Learned estimates of DFT results for possibly hypothetical materials.

ML-DFT (r2SCAN) run on Sr6InFe2BiO12 (C2), (101) surface, from the bulk band edges finished: ionization energy = 3.9 eV
ML-r2SCAN+rVV10 run on IrSn₃S(203) surface (P4/nmm, tetragonal) finished: γ_surf = 0.7 J m⁻²
ML-r2SCAN with HSE06's shift run on amorphous Sb7Te66S27 (remark: a learned potential made the glass; this method failed a lab check) finished: predicted optical gap E_opt from Tauc extrapolation = 0.6 eV
ML-hybrid DFT (HSE06) run on La2Te3 (I-43d) finished: predicted energy band gap = 1.2 eV